These calculated values have been blurred a little, so none is exact

monoclinic InGaZnO4 (indium gallium zinc oxide) (P2/m, #10), substitutional F on the O site adjacent to a H interstitial defect, alloy with ordered site occupancy; approximate HSE06; pairing energy (positive = bound) for F_O• + H_i• ⇌ (F_O–H_i)•• -0.03 eV
α-quartz silicon dioxide (P3221, #154), substitutional Al on the Si site adjacent to substitutional As on the Si site; approximate HSE06; pairing energy (positive = bound) for neutral pair from neutral constituents 4.46 eV
wurtzite zinc(II) oxide, substitutional Cu on the Zn site adjacent to substitutional Li on the Zn site; approximate HSE06 (remark: a level of Li_Zn(0) may be missing; Li_Zn probably holds its hole too weakly here); pairing energy (positive = bound) for neutral pair from neutral constituents 0.24 eV
orthorhombic HfO2 (hafnium dioxide) (Pca21, #29), substitutional F on the O site adjacent to substitutional N on the O site; approximate HSE06 (remark: the host may rearrange around F_O–N_O(+6); F_O–N_O(+6) may not be converged; F_O–N_O(+5) may not be converged); (5+/6+) transition level above the valence band 1 eV
θ-aluminium oxide (C2/m, #12), Al vacancy adjacent to an O vacancy; approximate HSE06; pairing energy (positive = bound) for V_Al′ + V_O•• ⇌ (V_Al–V_O)• 2.41 eV
rutile germanium oxide, O-vacancy-assisted migration of O-site S, q = +2; approximate HSE06; 2D migration barrier in the (0 0 1) plane 1.93 eV
BeO (P63mc), In migration by the vacancy mechanism, wurtzite, on Be's site, paired with a vacancy of Be, charge -1; approximate r2SCAN; 2D migration barrier in the (0 0 1) plane 2.48 eV
alpha-gallium(III) nitride, substitutional Mn on the Ga site adjacent to a Ga vacancy; approximate HSE06; (2-/-) double acceptor level above the valence band 2.1 eV
wurtzite aluminium nitride (P63mc, #186), substitutional C on the N site adjacent to substitutional Si on the Al site; approximate HSE06; pairing energy (positive = bound) for C_N′ + Si_Al• ⇌ (C_N–Si_Al)× 1.02 eV
rhombohedral lanthanum aluminum oxide (R-3c, #167), Al vacancy adjacent to a H interstitial defect; approximate HSE06 (remark: the host may rearrange around v_Al–H_i(+1); the host may rearrange around v_Al–H_i(0)); (0/+) donor level above the valence band 0.54 eV
2H-WSe2 (P63/mmc), Re on W's site next to a vacancy of W; approximate HSE06 (remark: the donor level of Re_W is probably too deep); pairing energy (positive = bound) for Re_W• + V_W′′ ⇌ (Re_W–V_W)′ 0.59 eV
4H-SiC (P63mc), C on Si's site next to interstitial O; approximate HSE06 (remark: C_Si–O_i(+3) can rearrange into a lower defect; the host may rearrange around C_Si–O_i(+3); C_Si–O_i(+1) can rearrange into a lower defect; C_Si–O_i can rearrange into a lower defect); (+/3+) transition level above the valence band -0.39 eV
h-boron nitride, B on the N site adjacent to substitutional Be on the B site; approximate HSE06; pairing energy (positive = bound) for neutral pair from neutral constituents 2.17 eV
C (Fd-3m), P on C's site next to S on C's site; approximate HSE06; pairing energy (positive = bound) for P_C• + S_C× ⇌ (P_C–S_C)• -0.25 eV
monoclinic ZrO2 (P21/c), Al on Zr's site next to Hf on Zr's site; approximate HSE06; (-/0) acceptor level above the valence band 0.85 eV
cubic yttrium(III) oxide (Ia-3, #206), H interstitial defect adjacent to the O self-interstitial; approximate HSE06; (-/+) transition level above the valence band 1.32 eV
hexagonal La2O3 (P-3m1), Hf on La's site next to N on O's site; approximate HSE06 (remark: a level of Hf_La–N_O(-1) may be missing; a level of Hf_La(0) may be missing); pairing energy (positive = bound) for Hf_La× + N_O′ ⇌ (Hf_La–N_O)′ 0.51 eV
zircon (ZrSiO4), substitutional N on the O site; approximate HSE06 (remark: the host may rearrange around N_O(+4)); (2+/4+) transition level above the valence band 1.45 eV
fluorite-type cobalt disilicide, Si-vacancy-assisted migration of Si-site Ge; approximate r2SCAN; migration energy (Em) for three-dimensional transport 1.96 eV